compound & symmetry & case & theory & remark & result \\
\hline
interface between Ta$_{3}$Sb and GaAs(001) & - & - & ML-DFT (r2SCAN) & - & interfacial energy per unit area (γ$_{int}$) 0.9 J m⁻² \\
AcSc$_{6}$SnHg$_{2}$Pd$_{10}$ & P$\bar{6}$, hexagonal & - & ML-DFT (r2SCAN) & - & free-carrier plasma frequency 3.1 eV \\
amorphous Se29P5Te66 & - & - & ML-r2SCAN with HSE06's shift & a learned potential made the glass; this method failed a lab check & estimated Tauc band gap 0.6 eV \\
Na$_{2}$Si$_{2}$O$_{5}$ & P$\bar{1}$, triclinic & - & ML-DFT (r2SCAN) & - & effective mass (holes) 11 m0 \\
amorphous AsSeS (atomic ratio As:Se:S = 41:36:23) & - & - & ML-hybrid DFT (HSE06) & a learned potential made the glass & estimated bandgap without tail states 2.3 eV \\
NbGa & Cmcm, orthorhombic & - & ML-DFT (r2SCAN) & - & free-carrier plasma frequency 3.0 eV \\
RuWReB$_{6}$ & P$\bar{3}$m1, trigonal & - & ML-r2SCAN+rVV10 & - & enthalpy of formation -0.4 eV/atom \\
1L-WSe$_{2}$ with an a-Mg$_{0.7}$Ta$_{0.3}$O$_{1.45}$ overlayer & - & - & ML-r2SCAN with hybrid band edges & a learned potential made the glass; this method failed a lab check & conduction band offset (Mg$_{0.7}$Ta$_{0.3}$O$_{1.45}$ relative to WSe$_{2}$) 2.0 eV \\
Zr3Ag3Y & Fd-3m & Ag migration by the interstitial mechanism, path: the easiest & ML-r2SCAN on a learned potential's paths & - & migration energy ΔE$_{m}$ 0.4 eV \\
SrO(100) covered by NbIr(110) & - & - & ML-r2SCAN+rVV10 with HSE06 band edges & this method failed a lab check & n-type SBH 0.8 eV \\
PrAlO$_{3}$(11$\bar{2}$0)/LaGaO$_{3}$(100) junction & - & - & ML-r2SCAN+rVV10 with HSE06 band edges & 4f levels left out & hole barrier from PrAlO$_{3}$ into LaGaO$_{3}$ 0.2 eV \\
TiFeSb(10$\bar{1}$1) & P6$_{3}$/mmc, hexagonal & - & ML-DFT (r2SCAN) & - & E$_{surf}$ 1.0 J m⁻² \\
Ca$_{2}$ZrO$_{4}$ & Pbam, orthorhombic & Cl$_\text{O}$ defect, optimal growth conditions for forming the defect & ML-r2SCAN with HSE06 band edges & further charges may be stable & formation energy for E$_{F}$ in the middle of the band gap 0.3 eV \\
GeAsO$_{3}$F & P2$_{1}$/c, monoclinic & - & ML-r2SCAN+rVV10 & - & electron effective mass 0.9 m0 \\
Sr & P63/mmc & dilute Ni solute & ML-DFT (r2SCAN) & - & solution energy E$_{sol}$ (elemental solute reference) 1.0 eV \\
CuZn(110)/rock salt-structured NaCl(110) & - & - & ML-r2SCAN+rVV10 with HSE06 band edges & - & n-type SBH 3.0 eV \\
HgZn$_{2}$Si$_{8}$P$_{2}$ & P$\bar{3}$m1, trigonal & - & ML-r2SCAN+rVV10 & - & effective mass (holes) 0.4 m0 \\
Sr$_{2}$PtGa$_{3}$ & P$\bar{6}$m2, hexagonal & - & ML-DFT (r2SCAN) & - & free-carrier plasma frequency 4.5 eV \\
AlAsSb (25% Sb)/MgSTe (37.5% Te) on InAs$_{0.6875}$P$_{0.3125}$(001) & - & - & ML-HSE06+SOC & this method failed a lab check & electron barrier from AlAs$_{0.75}$Sb$_{0.25}$ into MgS$_{0.625}$Te$_{0.375}$ 0.4 eV \\
a-SiO$_{2}$/a-HfO$_{2}$ interface with Ra–Po oxide interlayer (cation ratio 75:25) & - & - & ML-DFT (r2SCAN) & a learned potential made the glass; this method failed a lab check; the HfO2 is largely crystalline & V$_{th}$ shift -1.39 V \\
Mn$_{3}$Al$_{5}$FeCo$_{10}$Mo$_{3}$ & P1, triclinic & - & ML-r2SCAN, from the Fermi surface & - & direction-averaged plasma frequency 2.1 eV \\
Pb$_{26}$BeS$_{27}$ & R3m, rhombohedral & - & an ML model of an optimally tuned hybrid with spin-orbit coupling & - & estimated band gap 0.7 eV \\
Mg$_{3}$AsS$_{2}$ & P$\bar{3}$m1, trigonal & - & ML-DFT (r2SCAN) & - & estimated band gap 0.0 eV \\
Nd$_{2}$Si$_{2}$O$_{7}$ & P2$_{1}$/c, monoclinic & temperature: 300 & ML-DFT (r2SCAN) & - & isotopically pure average lattice thermal conductivity at room temperature (r2SCAN, BTE) 1.6 W/(m·K) \\
Zr$_{3}$ZnGaAg$_{5}$Pt$_{3}$ & P4/mmm, tetragonal & - & ML-DFT (r2SCAN) & - & bulk modulus K 140 GPa \\
Ce(111)/berlinite-structured GaPO$_{4}$(01$\bar{1}$2) & - & - & ML-r2SCAN+rVV10 with HSE06 band edges & - & n-type SBH 1.9 eV \\
ZnF$_{2}$(110) grown on 4H SiC(0001)A, coincidence cell 2 & - & - & ML-r2SCAN+rVV10 & this method failed a lab check & work of separation 2.3 J m⁻² \\
YSiTe$_{3}$ & P$\bar{3}$1m, trigonal & V$_\text{Y}$ defect & ML-r2SCAN+rVV10 with HSE06 band edges & further charges may be stable & ε(0/-1) − E$_{v}$ 0.7 eV \\
LaLu$_{3}$S$_{6}$ & P2$_{1}$/m, monoclinic & - & ML-HSE06+D3 & without LO-TO splitting & highest Γ-point phonon frequency 352 cm⁻¹ \\
Mg$_{2}$MnBe$_{2}$InTe$_{5}$ & I4$_{1}$/amd, tetragonal & - & ML-r2SCAN+rVV10 & - & estimated band gap 0.2 eV \\
CaSnO$_{3}$ & I4/mcm, tetragonal & Ca$_\text{i}$ defect, optimal growth conditions for forming the defect & ML-r2SCAN with HSE06 band edges & further charges may be stable & formation energy for E$_{F}$ in the middle of the band gap 3.2 eV \\
Y$_{2}$TlSn & P4/mmm, tetragonal & - & ML-r2SCAN+rVV10 & - & bulk modulus K 66 GPa \\